Calculated results with some random noise added

4H-SiC, F-N pair (F_C–N_i); approximate HSE06 (remark: F_C–N_i can rearrange into a lower defect; N_i can rearrange into a lower defect); E_bind for Fermi energy at mid-gap (energy released on pairing) 4.01 eV
α-quartz SiO2 (P3221), C on Si's site next to interstitial K; approximate HSE06 (remark: the host may rearrange around C_Si–K_i(-1); the host may rearrange around K_i(-1)); E_bind for C_Si[0] + K_i[-1] ⇌ (C_Si–K_i)[-1] (energy released on pairing) 2.76 eV
Si, C-Cr pair (C_Si–Cr_i); approximate HSE06; (+1/0) CTL above the VBM 0.06 eV
monoclinic HfO2 (P2_1/c), Lu-Si pair (Lu_Hf–Si_Hf); approximate HSE06 (remark: some electrons of Lu_Hf–Si_Hf(-2) may be the host's own); (-1/-2) CTL above the VBM 5.47 eV